Within ML-r2SCAN, Ba$_{5}$Zn$_{4}$PPd$_{6}$Rh$_{6}$ [Cmcm] is found to have a plasma frequency of 2.14 eV.

Within ML-r2SCAN, Ti6CoIr5 [Cmmm] is found to have a plasma frequency of 3.91 eV.

Sr2YbMgCo3Si3Pd4 [P-3m1] was studied in ML-r2SCAN, where its plasma frequency equals 3.09 eV.

BaSi2Ge2IrPt [Cmcm] was studied in ML-r2SCAN, where its plasma frequency equals 3.84 eV.